ML-r²SCAN predicts that MgCu3Si2 in Immm has a crystallographic density D_x of 5.28 g/cm^3.

ML-r²SCAN predicts that Hf3V21Si4Au4 in Pm-3 has a crystallographic density D_x of 9.00 g/cm^3.

ML-optB86b-vdW predicts that As2LaBa2 in Pnnm has a crystallographic density D_x of 5.16 g/cm^3.

ML-r²SCANh predicts that Y3MnNbTe4 in P-43m has a crystallographic density D_x of 5.98 g/cm^3.

ML-HSE06+D3 gives SnHgAg2Se3S in Cm a crystallographic density D_x of 6.43 g/cm^3.

ML-r²SCAN+rVV10 predicts that ScY2K3S6 in P3 has a crystallographic density D_x of 2.95 g/cm^3.

ML-optB86b-vdW gives manganese ditelluride in P63/mmc a crystallographic density D_x of 6.64 g/cm^3.

ML-HSE predicts that Gd2CrAlO6 in P21/c has a crystallographic density D_x of 7.55 g/cm^3.